# Neural-network predictions for real and hypothetical materials

| Formula | Functional | Remark | Conduction band discontinuity ΔE$_{c}$ (positive if higher in the second layer) [eV] |
|---|---|---|---|
| Si$_{1-x}$Ge$_{x}$ (x = 0.625)/Si$_{1-x}$Ge$_{x}$ (x = 0.03125) heterostructure on Ge(001) | ML-HSE06 + SOC | this method failed a lab check | -0.54 |
| In$_{0.3125}$Al$_{0.6875}$As$_{0.125}$P$_{0.875}$/In$_{x}$Al$_{1-x}$P (x = 0.1875) heterostructure on GaAs(001) | ML-HSE06 + SOC | this method failed a lab check | -0.16 |
| GaP$_{1-x}$Sb$_{x}$ (x = 0.25)/Al$_{x}$Ga$_{1-x}$As (x = 0.5625) heterostructure on GaAs(001) | ML-HSE06 + SOC | this method failed a lab check | 0.07 |
| InAs$_{1-x}$P$_{x}$ (x = 0.375)/Al$_{0.375}$Ga$_{0.625}$As$_{0.5}$Sb$_{0.5}$ heterostructure on InP(001) | ML-HSE06 + SOC | this method failed a lab check | 0.83 |
| AlN/In$_{x}$Al$_{1-x}$N (x = 0.25) heterostructure on GaN(10$\bar{1}$0) | ML-HSE06 + SOC | this method failed a lab check | -1.15 |
| GaAs/Si$_{1-x}$Ge$_{x}$ (x = 0.875) heterostructure on InP(001) | ML-HSE06 + SOC | this method failed a lab check | -0.03 |
| GaAs/In$_{x}$Al$_{1-x}$P (x = 0.8125) heterostructure on InP(001) | ML-HSE06 + SOC | this method failed a lab check | 0.34 |
| AlAs0.5Sb0.5/In0.75Ga0.25As on GaSb(001) | ML-HSE06 + SOC | this method failed a lab check | -1.05 |
| In$_{0.375}$Al$_{0.1875}$Ga$_{0.4375}$As/Al$_{0.25}$Ga$_{0.75}$As$_{0.0625}$P$_{0.9375}$ heterostructure on GaSb(001) | ML-HSE06 + SOC | this method failed a lab check | 0.13 |
| GaP$_{1-x}$Sb$_{x}$ (x = 0.25)/In$_{0.125}$Al$_{0.0625}$Ga$_{0.8125}$As$_{0.3125}$P$_{0.6875}$ heterostructure on GaAs(001) | ML-HSE06 + SOC | this method failed a lab check | -0.01 |
| MgS/Al$_{x}$Ga$_{1-x}$As (x = 0.25) heterostructure on MgS$_{0.3125}$Se$_{0.6875}$(001) | ML-HSE06 + SOC | this method failed a lab check | -0.51 |
| Ge/In$_{0.25}$Ga$_{0.75}$As$_{0.0625}$P$_{0.9375}$ heterostructure on InP(110) | ML-HSE06 + SOC | this method failed a lab check | 0.33 |
| MgS$_{1-x}$Se$_{x}$ (x = 0.125)/Si$_{1-x}$Ge$_{x}$ (x = 0.96875) heterostructure on GaAs(001) | ML-HSE06 + SOC | this method failed a lab check | -0.45 |
| GaSb/Cd0.25Mg0.75S0.6875Se0.3125 on InP(001) | ML-HSE06 + SOC | this method failed a lab check | -0.14 |
| In$_{x}$Ga$_{1-x}$Sb (x = 0.5)/Al$_{0.625}$Ga$_{0.375}$As$_{0.1875}$Sb$_{0.8125}$ heterostructure on GaAs(001) | ML-HSE06 + SOC | this method failed a lab check | 0.24 |
| Hg$_{x}$Cd$_{1-x}$Se (x = 0.375)/In$_{0.6875}$Ga$_{0.3125}$P$_{0.6875}$Sb$_{0.3125}$ heterostructure on In$_{0.5}$Al$_{0.5}$As$_{0.5}$P$_{0.5}$(001) | ML-HSE06 + SOC | this method failed a lab check | 0.84 |
| Al$_{x}$Ga$_{1-x}$P (x = 0.75)/In$_{0.4375}$Al$_{0.5}$Ga$_{0.0625}$P heterostructure on Al$_{0.6875}$Ga$_{0.3125}$P(110) | ML-HSE06 + SOC | this method failed a lab check | -0.13 |
| Al0.75Ga0.25As/AlAs on InP(001) | ML-HSE06 + SOC | this method failed a lab check | -0.09 |
| In$_{0.1875}$Al$_{0.0625}$Ga$_{0.75}$As/In$_{0.4375}$Al$_{0.25}$Ga$_{0.3125}$P heterostructure on GaAs(110) | ML-HSE06 + SOC | this method failed a lab check | 0.37 |
| Zn0.4375Cd0.5625Se/In0.9375Al0.0625P on Cd0.125Mg0.875Se(110) | ML-HSE06 + SOC | this method failed a lab check | 0.10 |
| MgSe/In$_{x}$Al$_{1-x}$As (x = 0.5) heterostructure on InP(001) | ML-HSE06 + SOC | this method failed a lab check | -0.44 |
| In$_{x}$Al$_{1-x}$As (x = 0.5)/In$_{x}$Al$_{1-x}$As (x = 0.4375) heterostructure on InP(001) | ML-HSE06 + SOC | this method failed a lab check | 0.08 |
| InAs$_{1-x}$Sb$_{x}$ (x = 0.0625)/Hg$_{x}$Cd$_{1-x}$Se (x = 0.0625) heterostructure on In$_{0.75}$Al$_{0.25}$As(001) | ML-HSE06 + SOC | this method failed a lab check | 0.15 |
| In$_{x}$Ga$_{1-x}$P (x = 0.9375)/In$_{0.1875}$Al$_{0.3125}$Ga$_{0.5}$As heterostructure on GaAs$_{0.6875}$Sb$_{0.3125}$(001) | ML-HSE06 + SOC | this method failed a lab check | 0.20 |